Estimates for ideal, clean interfaces

film of cubic V (111) on hexagonal CaIn2P2 (0001) | ML-r2SCAN+rVV10 (remark: this method failed a lab check: work of separation) | ideal work of separation: 3.5 J m-2
film of orthorhombic MgTe2O5 (010) on InSe (0001) [P63/mmc] | ML-r2SCAN+rVV10 | ideal work of separation: 0.2 J m-2